To the reader: each result here is what a machine-learned model estimates the named functional would give, not a calculation or measurement. Some random noise has been added.

ML-estimated r2SCAN+rVV10 puts the relaxed film-substrate work of separation for S-terminated Ti2SC (0001) covered first with boron impurities at 7.5e14 cm⁻² and then with Sb (0001) (remark: this method has passed no lab check, and failed one on pairs that react) at about 0.61 J/m2.
System: a film of Pd (001) on SnO2 (110) with fluorine at an areal density of 10.5 nm^-2 at the interface (remark: this method failed a lab check: a work of adhesion's change between two substrates); functional: ML-estimated r2SCAN+rVV10; impurity-modified work of separation: about 1.69 J/m2.
The ML-estimated r2SCAN functional places the work of adhesion (energy per area to part the interface into relaxed surfaces, leaving the impurity where the energy is lower) for Au (111)/Ta3N5 (011) with phosphorus impurities at 1.2e15 cm⁻² between film and substrate (remark: not checked against measurements) at about 0.9 J/m2.
For a system consisting of RuAl (110)/YOF (0001) with oxygen at a dose of 5.0e14 cm^-2 between film and substrate (remark: this method failed a lab check: a work of adhesion's change between two substrates), the ML-estimated r2SCAN+rVV10 interfacial work of separation (both surfaces relaxed, impurity retained by the one that binds it more strongly) is 0.62 J/m2.
The ML-estimated r2SCAN+rVV10 functional places the relaxed separation work (lower of the values for leaving the impurity on the film or on the substrate) for a film of NiAl (110) on Sc2O3 (110) with 1.3e15 nitrogen atoms per square centimetre at the interface (remark: this method failed a lab check: a work of adhesion's change between two substrates) at 0.7 J/m2.
Estimated relaxed work of separation (impurity left on the energetically preferred surface) for the Mo (110)/YF3 (010) interface after the addition of boron at a dose of 2.4e14 cm^-2 (remark: this method failed a lab check: a work of adhesion's change between two substrates) (ML-estimated r2SCAN+rVV10): 0.4 J/m2.
